Sr6Sb3BrClF (P-1) was studied in ML-r2SCAN+rVV10, where its formation energy with spin-orbit coupling equals -1.96 eV/atom.

Within ML-r²SCAN, Ir₄Ru₃W (#12) is found to have a formation energy with spin-orbit coupling of -0.13 eV/atom.

Within ML-r²SCAN, Al₃Ti₂Y₄C₃ (#83) is found to have a formation energy with spin-orbit coupling of -0.55 eV/atom.

InZn₄Au₃Y₂ (#115) was studied in ML-r²SCAN, where its formation energy with spin-orbit coupling equals -0.55 eV/atom.